Neural-network predictions.

ML-r²SCAN+rVV10 run on KSn3SbTe5 in #160, neutral point defect V_Te, Te-rich growth conditions finished: formation energy = 1.82 eV
ML-r²SCAN run on RhPtZn2 in Fm-3m, neutral Zn vacancy, Zn-rich finished: formation energy = 2.27 eV
ML-r²SCAN run on Zr3VZn8 in #160, neutral point defect Vac_Zn, Zn-rich growth conditions finished: formation energy = 1.64 eV
ML-r²SCAN+rVV10 run on CsDy2Cu3S5 in #63, neutral point defect V_S, S-rich growth conditions finished: formation energy = 3.69 eV
ML-r²SCAN run on Fe4S3B2 in #123, neutral point defect V_S, S-rich growth conditions finished: formation energy = 2.83 eV
ML-r²SCAN+rVV10 run on Ac3InS3 in #161, neutral point defect V_S, S-rich growth conditions finished: formation energy = 4.98 eV
ML-r²SCAN run on ThPt3Be in #127, neutral point defect V_Th, Th-rich growth conditions finished: formation energy = 4.52 eV
ML-r²SCAN run on AgPdRhO4 in #74, neutral point defect V_Pd, Pd-rich growth conditions finished: formation energy = 3.04 eV
ML-r²SCAN run on YAsSe in #62, neutral point defect V_Se, Se-rich growth conditions finished: formation energy = 3.59 eV
ML-r²SCAN run on LaMg11Hg in #12, neutral point defect V_Mg, Mg-rich growth conditions finished: formation energy = 0.90 eV
ML-r²SCAN run on NaPdGe in #189, neutral point defect V_Pd, Pd-rich growth conditions finished: formation energy = 1.39 eV
ML-r²SCAN run on CsGeAu2Rh2 in #31, neutral point defect V_Ge, Ge-rich growth conditions finished: formation energy = 3.03 eV
ML-r²SCAN run on Zr5Sn3 in #193, neutral point defect V_Zr, Zr-rich growth conditions finished: formation energy = 2.11 eV
ML-r²SCAN run on ZrNiAg in #148, neutral point defect V_Ni, Ni-rich growth conditions finished: formation energy = 1.51 eV
ML-r²SCAN run on Co8PdAs8 in #225, neutral point defect V_As, As-rich growth conditions finished: formation energy = 1.84 eV
ML-r²SCAN run on EuIrCd in #62, neutral point defect V_Eu, Eu-rich growth conditions finished: formation energy = 3.28 eV
ML-r²SCAN run on In2GeTe in R-3m, neutral Te vacancy, Te-rich finished: formation energy = 1.76 eV
ML-r²SCAN run on ZnSiO2 in P-3, neutral O vacancy, O-rich finished: formation energy = 5.70 eV
ML-r²SCAN+rVV10 run on P2O5 in #59, neutral point defect V_P, P-rich growth conditions finished: formation energy = 11.82 eV
ML-r²SCAN run on In7GaAs8 in F-43m, neutral In vacancy, In-rich finished: formation energy = 3.48 eV
ML-r²SCAN run on ZrZn13 in #12, neutral point defect V_Zr, Zr-rich growth conditions finished: formation energy = 2.63 eV
ML-r²SCAN run on TiO2 in #12, neutral point defect V_O, O-rich growth conditions finished: formation energy = 5.23 eV
ML-r²SCAN run on HgPdBi in #191, neutral point defect V_Hg, Hg-rich growth conditions finished: formation energy = 0.54 eV
ML-r²SCAN+rVV10 run on SiSe2 in #61, neutral point defect V_Si, Si-rich growth conditions finished: formation energy = 2.86 eV